Neural-network predictions for real and hypothetical materials

BeGaAlO4 (space group R-3); ML-HSE06; high-frequency dielectric constant: 2.8
NaSrNb2O6F (space group Immm); ML-HSE06; high-frequency dielectric constant: 3.7
Ba3Ca3Ge8Te21S3 (space group R3m); ML-HSE06; high-frequency dielectric constant: 10
Li4Ag5CuCd4Al10S24 (space group P1); ML-r2SCAN; electronic part of the relative permittivity at the r²SCAN level: 4.9
Ba2YSbO6 (space group Fm-3m); ML-HSE06; high-frequency dielectric constant: 3.8
KFe(SeO4)2 (space group C2/m); ML-r2SCAN+U and HSE06; high-frequency dielectric constant: 2.9
Rb2AgRhBr6 (space group P-3m1); ML-r2SCAN; electronic part of the relative permittivity at the r²SCAN level: 4.0
yttrium fluoride (space group P-3c1); ML-r2SCAN; high-frequency dielectric constant: 2.6
Mn2ZnInCuO7 (space group P1); ML-r2SCAN+U and HSE06; high-frequency dielectric constant: 5.6
LiScIn2GeO7 (space group C2/c); ML-HSE06; high-frequency dielectric constant: 3.6
AcScMo2Pt2O12 (space group P63/m); ML-r2SCAN+U and HSE06; high-frequency dielectric constant: 4.8
Rb8Dy3ThAl5Mo6O36 (space group P-1); ML-r2SCAN and HSE06; high-frequency dielectric constant: 2.9
C6H8N4 (space group Pna21); ML-r2SCAN and r2SCAN+rVV10; high-frequency dielectric constant: 2.8
CsMgMnTlCl6 (space group Cm); ML-r2SCAN+U+rVV10 and HSE06; high-frequency dielectric constant: 3.1
Lu4Sc4FeY7O24 (space group I41/a); ML-HSE06; high-frequency dielectric constant: 4.0
Pb2Zn2O2SeS (space group P3m1); ML-HSE06; high-frequency dielectric constant: 6.5
Rb5Zr2F13 (space group C2/m); ML-r2SCAN; high-frequency dielectric constant: 2.1
BaLaGaS4 (space group P21/m); ML-r2SCAN; electronic part of the relative permittivity at the r²SCAN level: 5.4
TiBi12O20 (space group P-1); ML-r2SCAN; electronic part of the relative permittivity at the r²SCAN level: 5.6
K2CuMn2HS4 (space group C2/m); ML-r2SCAN; electronic part of the relative permittivity at the r²SCAN level: 4.6
ScAl2GaS6 (space group Cmc21); ML-r2SCAN; electronic part of the relative permittivity at the r²SCAN level: 5.1
Sr2LaRuO6 (space group C2/m); ML-HSE06; high-frequency dielectric constant: 4.8
LaAsN3 (space group P21/c); ML-HSE06; high-frequency dielectric constant: 5.4
Cu2ZnO4 (space group I41/amd); ML-r2SCANh; high-frequency dielectric constant: 6.1
PdP2O6 (space group Pmna); ML-HSE06; high-frequency dielectric constant: 2.8
CaSO4·H2O (space group C2/c); ML-r2SCAN+U and HSE06; high-frequency dielectric constant: 2.4
MgHgO2 (space group R-3m); ML-r2SCAN; electronic part of the relative permittivity at the r²SCAN level: 4.7
Ag3MgZrNb3W4O24 (space group P2); ML-r2SCAN; high-frequency dielectric constant: 5.2
Nb3V2PO15 (space group P4/mmm); ML-r2SCAN; electronic part of the relative permittivity at the r²SCAN level: 5.1
strontium pyrovanadate (space group C2/c); ML-r2SCAN and HSE06; high-frequency dielectric constant: 3.1
BaNp2Sb2W2O18 (space group P42/mnm); ML-HSE06; high-frequency dielectric constant: 4.1
Ag2ICl·H2O (space group P21); ML-HSE06; high-frequency dielectric constant: 4.1